## Ba5(BO3)3F (Pnma), neutral V_O defect, O-rich growth conditions
ML-DFT (r2SCAN) results
formation energy: 6.20 eV

## Hf4IrCu3 intermetallic (Pmmm), neutral V_Cu defect, Cu-rich growth conditions
ML-DFT (r2SCAN) results
formation energy: 1.19 eV

## magnesium scandium rhenium nitride (MgScReN4) (Cmcm), neutral V_N defect, N-rich growth conditions
ML-DFT (r2SCAN) results
formation energy: 2.14 eV

## Ag2SnSeS2 (Cmc21), neutral Ag vacancy, Ag-rich
ML-r2SCAN+rVV10 results
formation energy: 0.68 eV

## cubic KYb3F10, neutral V_K defect, K-rich growth conditions
ML-DFT (r2SCAN) results
formation energy: 5.53 eV

## AcB2N3 (C2/m), neutral V_N defect, N-rich growth conditions
ML-DFT (r2SCAN) results
formation energy: 4.42 eV

## Ca4Cd2As2S3 (P-3m1), neutral V_S defect, S-rich growth conditions
ML-r2SCAN+rVV10 results
formation energy: 5.43 eV

## GeCoSi (P42/mmc), neutral Si vacancy, Si-rich
ML-DFT (r2SCAN) results
formation energy: 1.64 eV

## zinc oxide (ZnO) (I4/mcm), neutral V_Zn defect, Zn-rich growth conditions
ML-DFT (r2SCAN) results
formation energy: 5.20 eV

## cerium tantalum antimonide (CeTaSb2) (Pnma), neutral V_Sb defect, Sb-rich growth conditions
ML-DFT (r2SCAN) results
formation energy: 2.75 eV

## HgInSeBr (P3m1), neutral V_Br defect, Br-rich growth conditions
ML-r2SCAN+rVV10 results
formation energy: 2.25 eV

## zirconium boride (ZrB2) (P6/mmm), neutral V_Zr defect, Zr-rich growth conditions
ML-DFT (r2SCAN) results
formation energy: 5.71 eV

## Ba7GaSnBiO5 (P4mm), neutral V_O defect, O-rich growth conditions
ML-DFT (r2SCAN) results
formation energy: 5.63 eV

## Ca3Ga2Si4O14 (C2), neutral V_O defect, O-rich growth conditions
ML-DFT (r2SCAN) results
formation energy: 5.16 eV

## NbNiGe (Pnma), neutral Nb vacancy, Nb-rich
ML-DFT (r2SCAN) results
formation energy: 2.16 eV

## BaCu4Mg8 intermetallic (Pbam), neutral V_Mg defect, Mg-rich growth conditions
ML-DFT (r2SCAN) results
formation energy: 1.02 eV